These calculated values have been blurred a little, so none is exact

formula & symmetry & system & theory & remark & result \\
\hline
Si3N4 & - & Li interstitial in the +1 charge state, β-phase & approximate r2SCAN & - & hopping barrier for long-range diffusion (along [0 0 1]) 0.4 eV \\
4H-SiC & - & one O atom in place of a host C atom adjacent to a vacancy left by a missing Si atom & approximate HSE06 & v_Si can rearrange into a lower defect & pair binding energy at total charge +1 3.5 eV \\
La2O3 & P-3m1 & +5 state of Sb atom at an interstitial site, hexagonal & approximate r2SCAN & - & migration energy (within the (0 0 1) plane) 2.27 eV \\
monoclinic HfO2 & - & vacancy on the hafnium site next to a hydrogen atom at an interstitial site & approximate HSE06 & - & ε(-1/-3) − E_V 1.95 eV \\
cubic BN & - & nearest-neighbor pair of beryllium at a boron site and substitutional beryllium on the boron sublattice & approximate HSE06 & a level of Be_B–Be_B(0) may be missing & ε(0/-1) − E_V 0.18 eV \\
HfZrO4 & Pc & complex of N on the O site and Y on the Hf site, an ordered alloy & approximate HSE06 & - & binding energy (positive if they attract) (between neutral defects) 1.42 eV \\
rutile SnO2 & - & N_O-Nb_Sn complex & approximate HSE06 & - & binding energy of the 0 complex 0.97 eV \\
monoclinic ZrO2 & - & Hf on the Zr sublattice and one La atom in place of a host Zr atom on neighbouring sites & approximate HSE06 & - & 0/-1 level relative to the VBM 0.08 eV \\